Estimated by a model fitted to DFT

- Cu2CdSiTe4 (110)/As2Se3 (010): estimated r2SCAN+rVV10 W_sep 0.3 J/m²
- Th (110)/SrCO3 (001): estimated r2SCAN+rVV10 (remark: this method failed a lab check: work of separation) W_sep 1.3 J/m²
- Zn (0001)/Nb3Si (100): estimated r2SCAN+rVV10 W_sep 3.1 J/m²
- CaAg (001)/Ba3SnO (110): estimated r2SCAN+rVV10 W_sep 0.8 J/m²
- CsHgF3 (100)/LaOBr (001): estimated r2SCAN+rVV10 W_sep 0.5 J/m²
- Au (111)/ZrGe (010): estimated r2SCAN+rVV10 W_sep 2.6 J/m²
- Im-3m W(100) on P21/c LaTaO4(100): estimated r2SCAN+rVV10 (remark: this method failed a lab check: work of separation) W_sep 1.5 J/m²
- I4/mcm TiSb2(101) on P42/mnm SnO2(110): estimated r2SCAN+rVV10 (remark: this method failed a lab check: work of separation) W_sep 1.5 J/m²
- Mo2C (010)/Ti3SiC2 (0001): estimated r2SCAN+rVV10 W_sep 4.7 J/m²
- Fd-3m PrPt2(100) on R-3m NaHoS2(10-14): estimated r2SCAN+rVV10 (remark: this method failed a lab check: work of separation) W_sep 1.4 J/m²
- ThTe (110)/ZnF2 (110): estimated r2SCAN+rVV10 (remark: this method failed a lab check: work of separation) W_sep 1.4 J/m²
- Re (0001)/LaGaO3 (010) stack: estimated r2SCAN+rVV10 (remark: this method failed a lab check: a work of adhesion's change between two substrates) W_sep 2.5 J/m²